Estimated by a model fitted to DFT

With ML-predicted r2SCAN+rVV10, we obtain for P2/c ScNbO4(11-1) deposited on P2/c GdTaO4(11-1) an interfacial work of separation of 2.16 J m-2.

Calculations on Fm-3m Cu(100) deposited on P3_121 IrGe4(0001) with ML-predicted r2SCAN+rVV10 yield an interfacial work of separation of 2.59 J m-2.

Calculations on Fd-3m ZrW2(100) deposited on P6_3/mmc La(0001) with ML-predicted r2SCAN+rVV10 yield an interfacial work of separation of 3.18 J m-2.

Calculations on La(001) on Ti-ended Ti3SiC2(0001) (312 MAX structure) with ML-predicted r2SCAN+rVV10 (remark: this method has passed no lab check, and failed one on pairs that react) yield an interfacial work of separation of 2.43 J m-2.

With ML-predicted r2SCAN+rVV10, we obtain for I-42d CuGaTe2(110) deposited on Fm-3m RbI(110) an interfacial work of separation of 0.21 J m-2.

Calculations on I4/mmm Sr2ZnN2(001) deposited on I-4 ZnAl2Se4(001) with ML-predicted r2SCAN+rVV10 yield an interfacial work of separation of 1.57 J m-2.

With ML-predicted r2SCAN+rVV10, we obtain for C2221 Y3TaO7(010) on Fm-3m ZrO2(110) an interfacial work of separation of 1.3 J m-2.

With ML-predicted r2SCAN+rVV10, we obtain for Pm-3m LuMg(110) on Pm-3m TmTl(111) an interfacial work of separation of 2.01 J m-2.

Calculations on P6_3/mmc Zr2InN(0001) deposited on Fm-3m Na2O(111) with ML-predicted r2SCAN+rVV10 (remark: this method failed a lab check: work of separation) yield an interfacial work of separation of 0.58 J m-2.

Calculations on V(110)/Ca-terminated orthorhombic perovskite-structured CaZrO3(010) with ML-predicted r2SCAN+rVV10 (remark: this method failed a lab check: a work of adhesion's change between two substrates) yield an interfacial work of separation of 1.61 J m-2.

Calculations on P63mc MoN(11-20) on I41/amd Mo2N(101) with ML-predicted r2SCAN+rVV10 yield an interfacial work of separation of 4.63 J m-2.

Calculations on Cmcm Pd3S(111) deposited on P6/mmm VB2(10-11) with ML-predicted r2SCAN+rVV10 yield an interfacial work of separation of 2.92 J m-2.

Calculations on Pa-3 PdAs2(100) deposited on P6_3/mmc Ti3SiC2(10-12) with ML-predicted r2SCAN+rVV10 yield an interfacial work of separation of 2 J m-2.

Calculations on P4/mmm TiAl(001) deposited on Pnma TaVO5(100) with ML-predicted r2SCAN+rVV10 (remark: this method failed a lab check: work of separation) yield an interfacial work of separation of 3.07 J m-2.

With ML-predicted r2SCAN+rVV10, we obtain for Pd(001)/molybdenum disilicide-structured WSi2(110) (remark: this method has passed no lab check, and failed one on pairs that react) an interfacial work of separation of 4.37 J m-2.

Calculations on Fd-3m SrPd2(100) deposited on Cmcm KCuO2(010) with ML-predicted r2SCAN+rVV10 (remark: this method failed a lab check: work of separation) yield an interfacial work of separation of 1.34 J m-2.